Approximate values from a learned model for possibly hypothetical materials:

Calculations on P6/mmm YB2(11-20) on Fm-3m CaS(100) with ML-r2SCAN+rVV10 (remark: this method failed a lab check) yield an ideal work of separation of 0.94 J m⁻².
Calculations on BaCuGeSe4 (110) in Ama2, No. 40 with ML-r2SCAN+rVV10 yield a surface energy σ of 0.41 J m⁻².
With an ML model of a dielectric-dependent hybrid with spin–orbit coupling, we obtain for PbSn0.75Ti0.25O3/BaZr0.25Ti0.75O3 on NdScO3(001) (remark: this method failed a lab check) a valence band step from BaZr0.25Ti0.75O3 to PbSn0.75Ti0.25O3 of 0.64 eV.
Calculations on Mg2AmB6O12 in R-3, No. 148 with ML-DFT-r2SCAN yield an electron effective mass m* of 0.56 m_e.
Calculations on MgTi3N in Pm-3m, No. 221 with ML-DFT-r2SCAN yield an electrical resistivity at 300 K of 39.9 μΩ·cm.
With ML-DFT-r2SCAN, we obtain for (Gd,Ce)Ox-inserted amorphous SiO2/HfO2 (inserted cations: 75% Gd, 25% Ce) (remark: a learned potential made the glass; this method failed a lab check; the HfO2 is largely crystalline) a change in threshold voltage of -0.478 V.
With ML-r2SCAN+rVV10, we obtain for Sr5Ge2P6 in C2221, No. 20 an electron effective mass m* of 0.42 m_e.
Calculations on largely disordered Al3Pt on top of a-Al2O3, with 7 interfacial O atoms per nm² with ML-DFT-r2SCAN (remark: a learned potential made the glass) yield an unrelaxed work of adhesion of 2.87 J m⁻².
Calculations on an interstitial H atom (H_i) in Sr4Nb2O9 in P-3c1, No. 165 (in the growth regime where the defect forms most readily) with ML-r2SCAN with HSE06 band edges (remark: further charges may be stable) yield a defect formation energy E^f for a mid-gap Fermi level of 0.57 eV.
With ML-DFT-r2SCAN, we obtain for Rb24LaSm7Sb16O48 in P-3m1, No. 164 an E_f of -2.13 eV/atom.
With ML-r2SCAN+rVV10, we obtain for a-Se-Ge-In (23 at.% Ge and 14 at.% In, balance Se) (remark: a learned potential made the glass) a formation energy per atom of -0.32 eV/atom.
With ML-HSE06 with spin–orbit coupling, we obtain for the In0.0625Al0.875Ga0.0625N/In0.25Al0.625Ga0.125N heterojunction grown on AlN(0001) (remark: this method failed a lab check) a conduction band step from In0.0625Al0.875Ga0.0625N to In0.25Al0.625Ga0.125N of -1.01 eV.